Predictions of a model fitted to DFT for real and hypothetical materials (not simulated directly)

ML-r2SCAN+U run on In3O2F6 [P-1] finished: electron effective mass m* = 0.5 m_0
ML-r2SCAN run on In2CrPuO8 [Cmmm] finished: electron effective mass m* = 3 m_0
ML-r2SCAN run on Mg2NiGeS4 [C2] finished: electron effective mass m* = 1.4 m_0
ML-r2SCAN+rVV10 run on K2CuBr2Cl2 [Fmmm] finished: electron effective mass m* = 4 m_0
ML-r2SCAN+rVV10 run on Cs2GeTe3 [P-1] finished: electron effective mass m* = 1.4 m_0
ML-r2SCAN run on LiYSeS [R3m] finished: electron effective mass m* = 0.5 m_0
ML-r2SCAN run on strontium vanadate fluorapatite (Sr5V3O12F) finished: electron effective mass m* = 18 m_0
ML-r2SCAN run on Li2SrCl4 [Fd-3m] finished: electron effective mass m* = 0.5 m_0
ML-r2SCAN run on Ca2AcNbN4 [Pmn21] finished: electron effective mass m* = 0.8 m_0
ML-r2SCAN+rVV10 run on GeSeBr2 [Pnna] finished: electron effective mass m* = 0.7 m_0
ML-r2SCAN+U run on FrScMo2O8 [P-3] finished: electron effective mass m* = 2.0 m_0
ML-r2SCAN+U run on Lu2Nb3TlO12 [C2/m] finished: electron effective mass m* = 1.1 m_0
ML-r2SCAN run on InAsF6 [R-3] finished: electron effective mass m* = 0.9 m_0
ML-r2SCAN+U run on ZrVO4 [C2/m] finished: electron effective mass m* = 6 m_0
ML-r2SCAN run on RbNa2Cu3P2 [R-3m] finished: electron effective mass m* = 0.26 m_0
ML-r2SCAN+rVV10 run on C12H16BrNO3 [P-1] finished: electron effective mass m* = 8 m_0